Calculated results with some random noise added

1. wurtzite GaN, Br(i), q = -1: approximate r2SCAN migration energy (in all three dimensions) 1.54 eV
2. HfZrO4 in Pc, Mn migration by the interstitial mechanism, ordered ferroelectric, charge 0, unpaired electrons: 1: approximate r2SCAN (remark: If the spin changes on the way, to 3 unpaired electrons, the barrier in r2SCAN could be as low as 1.76 eV; If the spin changes on the way, to 3 unpaired electrons, the barrier in HSE06 could be as low as 1.50 eV) migration barrier (along [1 0 0]) 2.29 eV
3. ZnTe in F-43m, Cl on the Te site paired with a Te vacancy in the +3 charge state, zinc-blende: approximate HSE06 (remark: The guest and the vacancy have formal charges of one sign, so they may repel, and be kept together only by the definition; The lowest form's or the saddle's largest moves, in the smaller cell and then in HSE06, add up to over 0.8 Å, so HSE06's value is less sure) diffusion barrier (in all three dimensions) 1.39 eV
4. zinc-blende GaAs in F-43m, single H interstitial and Mg at a site normally held by Ga side by side: approximate HSE06 binding energy, neutral complex from neutral partners 1.98 eV
5. α-quartz SiO2, As on Si's site next to Ga on Si's site: approximate HSE06 thermodynamic charge transition level (0/-2) from the valence band 5.94 eV
6. c-In2O3, C on O's site next to Mg on In's site: approximate HSE06 (remark: C_O–Mg_In(+3) has rearranged away from the named sites) binding energy of the neutral pair 3.67 eV
7. C54 TiSi2, Ta_Ti–V_Ti pair: approximate r2SCAN long-range migration barrier (in all three dimensions) 4.97 eV
8. AlAs, interstitially diffusing K carrying total charge +1, zinc-blende: approximate r2SCAN migration barrier (in all three dimensions) 0.96 eV
9. monoclinic ZrO2, vacancy left by a missing O atom and Al substituting for Zr on neighbouring sites: approximate HSE06 ε(+1/0) above the valence band maximum 4.3 eV
10. monoclinic HfO2, nearest-neighbour pair of a single S atom replacing O and Sc on the Hf sublattice: approximate HSE06 (remark: a level of S_O–Sc_Hf may be missing) energy gain upon S_O(+2) + Sc_Hf(-1) → S_O–Sc_Hf(+1) 0.95 eV
11. In0.5Ga0.5As, with In and Ga in alternate (001) planes (the real alloy is mostly random), S on As's site next to Te on As's site: approximate HSE06 binding energy (positive if they attract) (between neutral defects) -0.73 eV
12. diamond-cubic germanium in Fd-3m, #227, interstitial vanadium diffusion, +1 charge state, unpaired electrons: 4: approximate DFT-r2SCAN energy barrier for three-dimensional migration 0.71 eV
13. α-Al2O3, C at a site normally held by O adjacent to one Hf atom in place of a host Al atom: approximate HSE06 equilibrium binding energy at mid-gap 1.34 eV
14. bixbyite Sc2O3, F on O's site next to N on O's site: approximate HSE06 binding energy of the -1 complex -0.19 eV
15. fcc Ni, vacancy-assisted Zn on Ni sites (with V_Ni): approximate r2SCAN migration barrier (in all three dimensions) 1.36 eV
16. wurtzite AlN, hafnium atom occupying an aluminum site: approximate HSE06 0/-1 level, VBM-referenced 5.38 eV